Task: estimate the ML-r²SCAN result for PtAgAu in C2/m, #12.
Answer: electrical resistivity times electron MFP 12.1 ×10⁻¹⁶ Ω m²

Q: What does ML-r2SCAN shifted to the HSE06 gap give for CaBi$_2$O$_4$ in I4$_1$, #80?
A: The optical absorption edge at 10 μm⁻¹ (direct transitions only) is 3.82 eV.

Q: What does ML-r2SCAN + spin-orbit coupling give for NdBi(PO4)2 in I-4m2?
A: The spin-splitting energy ΔE (VB) is 2.30 meV.

Task: estimate the ML-r2SCAN+rVV10 result for Si6O9N2 in R-3c (at 300 K).
Answer: heat-capacity-weighted anharmonic linewidth-to-frequency ratio in percent 0.99

Q: What does ML-r²SCAN give for LaAuZn$_2$In in I-4m2, #119?
A: The ε″ (interband, 5 eV) is 7.66.

Task: estimate the ML-r2SCAN shifted to the HSE06 gap result for Lu$_4$Fe$_6$O$_{15}$ in P3, #143.
Answer: Abbe number 16.1

Task: estimate the ML-r2SCAN+rVV10 and r2SCAN result for CsKNaAlP2 in Ibam.
Answer: hole-polaron binding energy E$_b$ 72 meV

Task: estimate the ML-r2SCAN+rVV10 and r2SCAN result for Ca2GeSe2S in Cmc21.
Answer: largest shear piezoelectric strain coefficient 23.9 pC/N